* a-SiO₂/(Ge,Ce)O_x/a-HfO₂ (Ge:Ce = 75:25 in the interlayer): ML-r²SCAN (remark: a learned potential made the glass; this method failed a lab check; the HfO2 is largely crystalline) V_th shift -0.296 V
* a-SiO₂/(Po,V)O_x/a-HfO₂ (Po:V = 75:25 in the interlayer): ML-r²SCAN (remark: a learned potential made the glass; this method failed a lab check; the HfO2 is largely crystalline) V_th shift -0.856 V
* amorphous SiO2/HfO2 with an oxide layer of 75% Eu and 25% Sr: ML-r²SCAN (remark: a learned potential made the glass; this method failed a lab check; the HfO2 is largely crystalline) V_th shift -0.622 V
* a-SiO₂/(Pb,Sr)O_x/a-HfO₂ (Pb:Sr = 50:50 in the interlayer): ML-r²SCAN (remark: a learned potential made the glass; this method failed a lab check; the HfO2 is largely crystalline) V_th shift -1.103 V
* a-SiO₂/(Ra,Tc)O_x/a-HfO₂ (Ra:Tc = 50:50 in the interlayer): ML-r²SCAN (remark: a learned potential made the glass; this method failed a lab check; the HfO2 is largely crystalline) V_th shift -0.866 V
* a-SiO₂/(Na,Ti)O_x/a-HfO₂ (Na:Ti = 75:25 in the interlayer): ML-r²SCAN (remark: a learned potential made the glass; this method failed a lab check; the HfO2 is largely crystalline) V_th shift -1.326 V
* a-SiO₂/(Ho,Ti)O_x/a-HfO₂ (Ho:Ti = 50:50 in the interlayer): ML-r²SCAN (remark: a learned potential made the glass; this method failed a lab check; the HfO2 is largely crystalline) V_th shift -0.169 V
* a-SiO₂/(Cs,Ba)O_x/a-HfO₂ (Cs:Ba = 75:25 in the interlayer): ML-r²SCAN (remark: a learned potential made the glass; this method failed a lab check; the HfO2 is largely crystalline) V_th shift -2.076 V
* amorphous SiO2/HfO2 with an oxide layer of 75% Nd and 25% Tl: ML-r²SCAN (remark: a learned potential made the glass; this method failed a lab check; the HfO2 is largely crystalline) V_th shift -0.730 V
* a-SiO₂/(Zr,Pr)O_x/a-HfO₂ (Zr:Pr = 75:25 in the interlayer): ML-r²SCAN (remark: a learned potential made the glass; this method failed a lab check; the HfO2 is largely crystalline) V_th shift -0.240 V
* a-SiO₂/(Tc,Ti)O_x/a-HfO₂ (Tc:Ti = 75:25 in the interlayer): ML-r²SCAN (remark: a learned potential made the glass; this method failed a lab check; the HfO2 is largely crystalline) V_th shift -0.175 V
* amorphous SiO2/HfO2 with an oxide layer of 75% V and 25% Sr: ML-r²SCAN (remark: a learned potential made the glass; this method failed a lab check; the HfO2 is largely crystalline) V_th shift -0.470 V
* amorphous SiO₂–HfO₂ dielectric stack whose rubidium oxide interlayer contains 10.9×10¹⁴ cations per square centimetre: ML-r²SCAN (remark: a learned potential made the glass; this method failed a lab check; the HfO2 is largely crystalline) V_th shift -2.192 V
* amorphous SiO2/HfO2 with an oxide layer of 75% Mg and 25% Ta: ML-r²SCAN (remark: a learned potential made the glass; this method failed a lab check; the HfO2 is largely crystalline) V_th shift -0.256 V
* a-SiO₂/(B,C)O_x/a-HfO₂ (B:C = 75:25 in the interlayer): ML-r²SCAN (remark: a learned potential made the glass; this method failed a lab check; the HfO2 is largely crystalline) V_th shift -0.285 V
* a-SiO₂/(P,In)O_x/a-HfO₂ (P:In = 75:25 in the interlayer): ML-r²SCAN (remark: a learned potential made the glass; this method failed a lab check; the HfO2 is largely crystalline) V_th shift -0.386 V
* a-SiO₂/(Cs,Bi)O_x/a-HfO₂ (Cs:Bi = 75:25 in the interlayer): ML-r²SCAN (remark: a learned potential made the glass; this method failed a lab check; the HfO2 is largely crystalline) V_th shift -1.949 V
* a-SiO₂/(Zr,Mg)O_x/a-HfO₂ (Zr:Mg = 75:25 in the interlayer): ML-r²SCAN (remark: a learned potential made the glass; this method failed a lab check; the HfO2 is largely crystalline) V_th shift -0.137 V
* a-SiO₂/(Ca,Nd)O_x/a-HfO₂ (Ca:Nd = 50:50 in the interlayer): ML-r²SCAN (remark: a learned potential made the glass; this method failed a lab check; the HfO2 is largely crystalline) V_th shift -0.762 V
* amorphous SiO2/HfO2 with an oxide layer of 50% Sc and 50% W: ML-r²SCAN (remark: a learned potential made the glass; this method failed a lab check; the HfO2 is largely crystalline) V_th shift -0.140 V
* a-SiO₂/(Tb,Po)O_x/a-HfO₂ (Tb:Po = 75:25 in the interlayer): ML-r²SCAN (remark: a learned potential made the glass; this method failed a lab check; the HfO2 is largely crystalline) V_th shift -0.698 V
* a-SiO₂/(Ta,Ba)O_x/a-HfO₂ (Ta:Ba = 75:25 in the interlayer): ML-r²SCAN (remark: a learned potential made the glass; this method failed a lab check; the HfO2 is largely crystalline) V_th shift -0.550 V
* a-SiO₂/(U,Sr)O_x/a-HfO₂ (U:Sr = 75:25 in the interlayer): ML-r²SCAN (remark: a learned potential made the glass; this method failed a lab check; the HfO2 is largely crystalline) V_th shift -0.350 V